Compound	Space group	Case	Method	Remark	Result
RbSnCl2F	C2/c	-	ML-r²SCAN+rVV10	-	hole effective mass 1.69 m_e
AgCdAlTe3	Cm	-	ML-r²SCAN+rVV10	-	bulk modulus K 45.6 GPa
InP/In₀.₈₁₂₅Al₀.₁₈₇₅As₀.₃₁₂₅P₀.₆₈₇₅ heterostructure on a (110) GaAs₀.₇₅P₀.₂₅ substrate	-	-	ML-HSE06 + SOC	this method failed a lab check	conduction band discontinuity ΔEc (positive if higher in In₀.₈₁₂₅Al₀.₁₈₇₅As₀.₃₁₂₅P₀.₆₈₇₅) 0.10 eV
CuSr₂AlO₄F	I4/mcm	(310) slab	ML-DFT-r2SCAN	-	ionization potential (IP) 4.29 eV